Ti4BiN3 in P6_3/mmc, neutral N vacancy defect (VN), N-rich / ML-DFT (r2SCAN) / ΔEf 2.88 eV